Estimated by a model fitted to DFT

crystal, space group, system, theory, remark, result
3C-gallium(III) phosphide, -, complex of Y at the Ga position and a P vacancy, surrogate HSE06, -, binding energy (positive if they attract) (Y_Ga(0) + v_P(+1) → Y_Ga–v_P(+1)) 0.84 eV
monoclinic zirconium oxide, P21/c, complex of As at the Zr position and Ti at the Zr position, ML-predicted HSE06, -, binding energy (positive if they attract) (As_Zr(-1) + Ti_Zr(0) → As_Zr–Ti_Zr(-1)) 0.22 eV
ZrSiO4 (zirconium orthosilicate), I41/amd, complex of Sb at the Si position and Cu at an interstitial site, surrogate HSE06, -, binding energy (positive if they attract) (Sb_Si(+1) + Cu_i(+1) → Sb_Si–Cu_i(+2)) -0.17 eV
monoclinic hafnium dioxide, -, complex of In at the Hf position and Si at the O position, ML-HSE06, -, binding energy (positive if they attract) (In_Hf(-1) + Si_O(+4) → In_Hf–Si_O(+3)) 1.78 eV
wurtzite ZnO, P63mc, "Br on O's site next to interstitial vanadium (V, which isn't a vacancy)", surrogate HSE06, -, binding energy (positive if they attract) (Fermi level at the valence band's top) -1.38 eV
antiferrodistortive strontium titanium oxide, -, complex of C at the Sr position and Na at the Sr position, surrogate HSE06, -, binding energy (positive if they attract) (C_Sr(-2) + Na_Sr(-1) → C_Sr–Na_Sr(-3)) -0.11 eV
θ-aluminium oxide, -, "diffusion of the Cd_Al-V_Al complex, net charge -4", ML-estimated r2SCAN, -, migration barrier 2.39 eV
4H-silicon carbide, P63mc, complex of Cl at an interstitial site and O at an interstitial site, surrogate HSE06, shallow levels aren't counted, transition level above valence band (+1/-1) 2.13 eV
2H-tungsten diselenide, P63/mmc, complex of Mg at the W position and Sc at the W position, surrogate HSE06, -, binding energy (positive if they attract) (Fermi level at mid-gap) 0.29 eV
α-quartz GeO2, P3121, Ag on Ge's site next to S on O's site, estimated HSE06, -, binding energy (positive if they attract) (Ag_Ge(-3) + S_O(0) → Ag_Ge–S_O(-3)) 0.92 eV
zinc-blende gallium(III) arsenide, F-43m, complex of Li at the Ga position and Li at the Ga position, surrogate HSE06, -, binding energy (positive if they attract) (between neutral defects) 0.83 eV
monoclinic gallia, -, complex of Sc at the Ga position and N at an interstitial site, ML-predicted HSE06, shallow levels aren't counted, transition level above valence band (+2/+1) 1.27 eV
ordered Hf0.5Zr0.5O2, Pc, "complex of Te at the O position and Na at an interstitial site, an ordered alloy", surrogate HSE06, -, binding energy (positive if they attract) (Te_O(-2) + Na_i(-1) → Te_O–Na_i(-3)) 0.59 eV
c-silicon, -, complex of substitutional Ga and substitutional Pd, ML-HSE06, shallow levels aren't counted, transition level above valence band (+1/0) 0.45 eV
CuAu-I ordered In0.5Ga0.5As, -, "complex of Ca at the In position and Sb at the In position, an ordered alloy", ML-HSE06, -, binding energy (positive if they attract) (between neutral defects) 1.14 eV
CaF2 (calcium fluoride), Fm-3m, complex of Ti at the Ca position and Li at an interstitial site, estimated HSE06, -, binding energy (positive if they attract) (Ti_Ca(0) + Li_i(+1) → Ti_Ca–Li_i(+1)) 0.46 eV
MgO (magnesia), Fm-3m, complex of B at the Mg position and Zn at the Mg position, estimated HSE06, -, binding energy (positive if they attract) (B_Mg(+1) + Zn_Mg(0) → B_Mg–Zn_Mg(+1)) 0.51 eV
diamond-cubic germanium, Fd-3m, complex of substitutional Ag and substitutional As, ML-estimated HSE06, -, binding energy (positive if they attract) (Ag_Ge(-1) + As_Ge(+1) → Ag_Ge–As_Ge(0)) 0.83 eV
bcc niobium metal, -, diffusion of the Y_Nb-V_Nb complex, ML-estimated r2SCAN, -, migration barrier 1.15 eV
hexagonal lanthanum(III) oxide, -, "diffusion of the C_O-V_O complex, doubly negative", surrogate r2SCAN, -, migration barrier 2.13 eV
zinc-blende ZnS, -, complex of Ga at the Zn position and Hf at the Zn position, estimated HSE06, -, binding energy (positive if they attract) (Ga_Zn(+1) + Hf_Zn(+2) → Ga_Zn–Hf_Zn(+3)) -0.69 eV
zinc-blende ZnTe, -, "Hf diffusing interstitially, singly positive", ML-HSE06, -, migration barrier 1.69 eV
zinc-blende Si0.5Ge0.5, F-43m, "complex of Al at the Si position and H at an interstitial site, an ordered alloy", ML-HSE06, -, binding energy (positive if they attract) (Al_Si(-1) + H_i(+1) → Al_Si–H_i(0)) 0.69 eV
C54 titanium disilicide, -, diffusion of the O_Si-V_Si complex, surrogate r2SCAN, -, migration barrier 1.02 eV